Output of a DFT surrogate for real and hypothetical materials (not first-principles results).

ML-r²SCAN+rVV10 gives K2BaPa2S7 (I4/mmm) a predicted direct band gap with SOC of 1.40 eV. ML-HSE06 gives HgK2CsF5 (P4/mbm, tetragonal) a predicted direct band gap with SOC of 4.65 eV. ML-HSE06 gives HgCs2Cl2F2 (I4/mmm, tetragonal) a predicted direct band gap with SOC of 4.53 eV. ML-r²SCAN gives ordered GeTe0.75Se0.25 (P2/c, monoclinic) a predicted direct band gap with SOC of 0.29 eV. ML-HSE06 predicts that PbIn2SrCl6 (R3, rhombohedral) has a predicted direct band gap with SOC of 3.55 eV. ML-r²SCAN+rVV10 predicts that CaLiNaBr4 (Imma, orthorhombic) has a predicted direct band gap with SOC of 5.05 eV. ML-r²SCAN+rVV10 gives TlCs2PBr6 (Fm-3m, cubic) a predicted direct band gap with SOC of 0.46 eV. ML-HSE06 gives Sr4SbS2Br (I4/mmm) a predicted direct band gap with SOC of 1.46 eV. ML-r²SCAN predicts that Au2Te4S11 (C2/c, monoclinic) has a predicted direct band gap with SOC of 1.22 eV. ML-r²SCAN+rVV10 predicts that Ba4Rb4Te3Se8S (Cm, monoclinic) has a predicted direct band gap with SOC of 1.14 eV. ML-HSE06 predicts that Hf2CaBaS6 (P21/m, monoclinic) has a predicted direct band gap with SOC of 1.68 eV. ML-r²SCAN+rVV10 predicts that PWS2ClF6 (P-1, triclinic) has a predicted direct band gap with SOC of 2.29 eV.